Estimated by a model fitted to DFT

Calculations on I4/mmm MoSi2(001) on I4/m Nb4N5(001) with ML-predicted r2SCAN+rVV10 yield a work of separation of 3.3 J/m².
With ML-predicted r2SCAN+rVV10, we obtain for orthorhombic NbB(111)/orthorhombic BiNbO4(010) (remark: this method failed a lab check: work of separation) a work of separation of 1.3 J/m².
With ML-predicted r2SCAN+rVV10, we obtain for Fm-3m Pt(100) on Fm-3m TmN(100) (remark: this method failed a lab check: work of separation) a work of separation of 2.9 J/m².
With ML-predicted r2SCAN+rVV10, we obtain for P63/mmc InSe(0001) on P-1 Mg2V2O7(001) a work of separation of 0.3 J/m².
Calculations on cubic FeCo(110)/tetragonal PdHg(101) with ML-predicted r2SCAN+rVV10 yield a work of separation of 2.9 J/m².
Calculations on orthorhombic Pd7Se4(010)/orthorhombic LaRh(010) with ML-predicted r2SCAN+rVV10 yield a work of separation of 2.6 J/m².
Calculations on rhombohedral Sr3P2O8(0001)/rhombohedral KLaTe2(0001) with ML-predicted r2SCAN+rVV10 yield a work of separation of 0.5 J/m².
Calculations on P63/mmc Cr2AlC(0001) on I4/mcm SrS2(100) with ML-predicted r2SCAN+rVV10 (remark: this method failed a lab check: work of separation) yield a work of separation of 3.4 J/m².
Calculations on tetragonal SrGa4(112)/tetragonal PdS(001) with ML-predicted r2SCAN+rVV10 (remark: this method failed a lab check: work of separation) yield a work of separation of 2.2 J/m².
Calculations on cubic TaIr3(100)/hexagonal AuSn(0001) with ML-predicted r2SCAN+rVV10 yield a work of separation of 3.6 J/m².
Calculations on NaCl-type InTe(110)/orthorhombic FeP2(101) with ML-predicted r2SCAN+rVV10 (remark: this method failed a lab check: work of separation) yield a work of separation of 1.2 J/m².
Calculations on hexagonal PdTe(10-11)/hexagonal Zn(0001) with ML-predicted r2SCAN+rVV10 yield a work of separation of 1.4 J/m².
With ML-predicted r2SCAN+rVV10, we obtain for P21/c Pd7Se2(001) on I4/mcm Ir3Si(110) a work of separation of 3.6 J/m².
Calculations on α-Ta(100)/cubic LaRh2(100) with ML-predicted r2SCAN+rVV10 yield a work of separation of 4.1 J/m².
With ML-predicted r2SCAN+rVV10, we obtain for hexagonal TiB2(0001)/orthorhombic YAlO3(110) (remark: this method failed a lab check: work of separation) a work of separation of 2.6 J/m².
With ML-predicted r2SCAN+rVV10, we obtain for I4/mmm Ba2ZrO4(001) on Fm-3m LiF(100) a work of separation of 0.5 J/m².
With ML-predicted r2SCAN+rVV10, we obtain for Pm-3n Mo3Si(100) on Pm-3n V3Ge(111) a work of separation of 4.8 J/m².
With ML-predicted r2SCAN+rVV10, we obtain for cubic RbCl(110)/β-Mg2Si(110) a work of separation of 0.6 J/m².
Calculations on cubic HfN(100)/rhombohedral BaNiF6(10-10) with ML-predicted r2SCAN+rVV10 (remark: this method failed a lab check: work of separation) yield a work of separation of 3.9 J/m².
Calculations on tetragonal Nb3B2(111)/tetragonal Zr2Ni(110) with ML-predicted r2SCAN+rVV10 yield a work of separation of 4.5 J/m².
Calculations on tetragonal TiAl(101)/rhombohedral Ti2O3(0001) with ML-predicted r2SCAN+rVV10 yield a work of separation of 2.3 J/m².
Calculations on Co(0001) on LiCl(001) (rock salt structure) with ML-predicted r2SCAN+rVV10 (remark: this method failed a lab check: a work of adhesion's change between two substrates) yield a work of separation of 0.4 J/m².
Calculations on tetragonal TaO2(101)/rhombohedral Al2O3(0001) with ML-predicted r2SCAN+rVV10 (remark: this method failed a lab check: work of separation) yield a work of separation of 1.6 J/m².
With ML-predicted r2SCAN+rVV10, we obtain for B2 TmTl(110)/monoclinic ZnSiO3(100) (remark: this method failed a lab check: work of separation) a work of separation of 2.4 J/m².
With ML-predicted r2SCAN+rVV10, we obtain for B2 TbZn(110)/cubic ZnS(110) (remark: this method failed a lab check: work of separation) a work of separation of 1.6 J/m².
With ML-predicted r2SCAN+rVV10, we obtain for rhombohedral NiBr2(0001)/orthorhombic FeSe2(010) a work of separation of 0.3 J/m².
With ML-predicted r2SCAN+rVV10, we obtain for orthorhombic BaAg2(011)/rhombohedral PdCoO2(0001) a work of separation of 3.1 J/m².
With ML-predicted r2SCAN+rVV10, we obtain for orthorhombic RuAs2(101)/tetragonal MnO2(100) a work of separation of 1.5 J/m².
Calculations on pyroxene-type BiGaO3(001)/orthorhombic Bi2SiO5(100) with ML-predicted r2SCAN+rVV10 yield a work of separation of 1.7 J/m².
Calculations on Fm-3m Ir(100) on P-31m Ta2N(0001) with ML-predicted r2SCAN+rVV10 yield a work of separation of 7.6 J/m².
Calculations on hexagonal WC(10-10)/rhombohedral RbSmSe2(10-14) with ML-predicted r2SCAN+rVV10 (remark: this method failed a lab check: work of separation) yield a work of separation of 0.9 J/m².
With ML-predicted r2SCAN+rVV10, we obtain for antifluorite K2S(111)/quartz-type AlAsO4(0001) a work of separation of 1.1 J/m².